Learned estimates of DFT results (not first-principles results).

| compound | space group | method | electronic dipole polarizability [Å³ per formula unit] |
|---|---|---|---|
| SrSe6N8 | Imm2 | ML-DFT-r2SCAN | 37.2 |
| MgSn3Pb3F14 | P63 | ML-DFT-HSE06 | 33.0 |